Values estimated by a neural network for possibly hypothetical materials.

At the ML-r2SCAN level, the Sr-Cu-Zn compound SrCu$_{3}$Zn$_{2}$ (#63) shows a modulus of rigidity (G) of 28.3 GPa.